Surrogate-model predictions

## PtSe2(0001) on top of Ta2O5(100)
ML-estimated r²SCAN+rVV10 results
remark: this method failed a lab check: work of separation
work of separation: 0.35 J/m²

## P6322 Ni3N(10-11) on I-42d MgGeP2(001)
ML-estimated r²SCAN+rVV10 results
remark: this method failed a lab check: work of separation
work of separation: 3.46 J/m²

## Se(10-10) on top of BiOF(001)
ML-estimated r²SCAN+rVV10 results
work of separation: 0.26 J/m²

## Sc3InN(100) on top of MnIr(112)
ML-estimated r²SCAN+rVV10 results
work of separation: 3.27 J/m²